Surrogate-model predictions

| formula | functional | remark | work of separation [J/m²] |
|---|---|---|---|
| Pm-3m TmAu (100) on Pm-3m SmRh (100) | ML-predicted r2SCAN+rVV10 | - | 4.16 |
| Fddd TiSi2 (001) on F-43m BeS (110) | ML-predicted r2SCAN+rVV10 | this method failed a lab check: work of separation | 0.83 |
| P-3m1 PtS2(0001) on F-43m SiC(110) | ML-predicted r2SCAN+rVV10 | - | 0.62 |
| Pnma YF3 (010) on R3m RbIO3 (11-20) | ML-predicted r2SCAN+rVV10 | - | 0.74 |
| Pnma ZrPtGe (101) on Cmcm SrSn (001) | ML-predicted r2SCAN+rVV10 | - | 1.71 |
| Fm-3m CeO2 (111) on P6_3/mmc K3As (10-10) | ML-predicted r2SCAN+rVV10 | - | 0.56 |
| Fm-3m TaN (100) on I-4 ZnIn2Te4 (001) | ML-predicted r2SCAN+rVV10 | this method failed a lab check: work of separation | 1.33 |
| I41/amd YSi2(103) on F-43m BP(110) | ML-predicted r2SCAN+rVV10 | this method failed a lab check: work of separation | 1.59 |
| I4/mmm VNi3 (001) on I4/mmm Sr2ZnN2 (001) | ML-predicted r2SCAN+rVV10 | this method failed a lab check: work of separation | 1.59 |
| P4_2/mnm MoO2 (100) on Im-3m Li (111) | ML-predicted r2SCAN+rVV10 | - | 2.24 |
| Pnma Ni2Ge(100) on P41212 TeO2(101) | ML-predicted r2SCAN+rVV10 | this method failed a lab check: work of separation | 0.82 |
| P6_3/mmc Mg (10-10) on R-3m ScAlCO (10-11) | ML-predicted r2SCAN+rVV10 | this method failed a lab check: work of separation | 1.51 |